Surrogate-model predictions

formula & space group & case & theory & remark & result \\
\hline
4H-SiC & - & Li_i–Ni_i & estimated DFT-HSE06 & - & binding energy E_b for Li_i• + Ni_i× ⇌ (Li_i–Ni_i)• (positive = bound) 0.5 eV \\
theta-Al2O3 & - & P_Al–Te_O & ML-DFT-HSE06 & - & binding energy E_b for neutral pair from neutral constituents (positive = bound) 1.19 eV \\
monoclinic HfZrO4 & Pc, no. 7 & I_O–Sc_Hf, long-range-ordered alloy & ML-DFT-HSE06 & shallow levels aren't counted & (0/2−) defect level above the top of the valence band 5.02 eV \\
sinoite (Si2N2O) & - & Re_Si–Vac_N & ML-estimated DFT-HSE06 & - & binding energy E_b for neutral pair from neutral constituents (positive = bound) 2.82 eV \\
alpha-quartz SiO2 & P3221 & vacancy of O next to interstitial F & estimated DFT-HSE06 & - & binding energy E_b for Fermi level in the middle of the gap (positive = bound) 1.92 eV \\
wurtzite GaN & P63mc & vacancy of Ga next to interstitial Be & ML-DFT-HSE06 & - & binding energy E_b for Vac_Ga′′ + Be_i•• ⇌ (Vac_Ga–Be_i)× (positive = bound) 4.72 eV \\
2H-WSe2 & - & Fe_i–Ni_i & ML-predicted DFT-HSE06 & shallow levels aren't counted & (+/0) defect level below the bottom of the conduction band 0.19 eV \\
cubic Sc2O3 & Ia-3 & In on Sc's site next to interstitial Co & ML-DFT-HSE06 & shallow levels aren't counted & (3+/2+) defect level above the top of the valence band 1.14 eV \\
orthorhombic HfO2 & Pca21, no. 29 & Co diffusing interstitially, polar orthorhombic, 2+ charge state & estimated DFT-r2SCAN & - & migration barrier 2.74 eV \\
wurtzite AlN & P63mc, no. 186 & As_N–Sn_Al & ML-predicted DFT-HSE06 & shallow levels aren't counted & (3+/2+) defect level above the top of the valence band 0.14 eV \\
bixbyite In2O3 & Ia-3 & Ge on In's site next to P on In's site & estimated DFT-HSE06 & - & binding energy E_b for Ge_In• + P_In× ⇌ (Ge_In–P_In)• (positive = bound) 0.36 eV \\
tetragonal rutile SnO2 & - & La_Sn–Nb_Sn & surrogate DFT-HSE06 & - & binding energy E_b for La_Sn× + Nb_Sn• ⇌ (La_Sn–Nb_Sn)• (positive = bound) 0.52 eV \\
cubic ZnS & F-43m, no. 216 & diffusion of the W_Zn-Vac_Zn complex, zinc-blende, 1- charge state & ML-predicted DFT-r2SCAN & - & migration barrier 1.82 eV \\
cubic CaF2 & Fm-3m, no. 225 & Sr diffusing interstitially, fluorite-type, 2+ charge state & ML-DFT-r2SCAN & - & migration barrier 2.43 eV \\
rock-salt MgO & - & Be_Mg–Li_Mg & ML-predicted DFT-HSE06 & - & binding energy E_b for Be_Mg• + Li_Mg× ⇌ (Be_Mg–Li_Mg)• (positive = bound) 0.54 eV \\
diamond cubic Si & Fd-3m & Al on Si's site next to Pd on Si's site & ML-DFT-HSE06 & - & binding energy E_b for Al_Si′ + Pd_Si•• ⇌ (Al_Si–Pd_Si)• (positive = bound) 1.25 eV \\
cubic BN & - & Sn_B–K_i & surrogate DFT-HSE06 & - & binding energy E_b for Sn_B• + K_i• ⇌ (Sn_B–K_i)•• (positive = bound) -0.75 eV \\
tetragonal SrTiO3 & I4/mcm, no. 140 & Vac_O–C_i & ML-predicted DFT-HSE06 & - & binding energy E_b for Vac_O•• + C_i•• ⇌ (Vac_O–C_i)•••• (positive = bound) 0.53 eV \\
CuAu-I ordered InGaAs2 & P-4m2, no. 115 & Al_Ga–Sr_In, long-range-ordered alloy & ML-estimated DFT-HSE06 & shallow levels aren't counted & (0/−) defect level above the top of the valence band 0.02 eV \\
β-Si3N4 & - & Vac_N–Vac_Si & surrogate DFT-HSE06 & shallow levels aren't counted & (3−/5−) defect level above the top of the valence band 5.75 eV \\
rhombohedral LaAlO3 & R-3c, no. 167 & W_La–Vac_O & ML-DFT-HSE06 & - & binding energy E_b for W_La••• + Vac_O•• ⇌ (W_La–Vac_O)••••• (positive = bound) -0.26 eV \\
m-ZrO2 & - & Ca_Zr–Te_O & ML-estimated DFT-HSE06 & - & binding energy E_b for Ca_Zr× + Te_O•••••• ⇌ (Ca_Zr–Te_O)•••••• (positive = bound) 2.02 eV \\
InGaZnO4 & P2/m & interstitial H next to interstitial Mn, an ordered alloy & ML-predicted DFT-HSE06 & shallow levels aren't counted & (5+/4+) defect level above the top of the valence band 0.21 eV \\
orthorhombic YF3 & Pnma, no. 62 & Sn diffusing interstitially, orthorhombic, 4+ charge state & ML-estimated DFT-r2SCAN & - & migration barrier 2.09 eV \\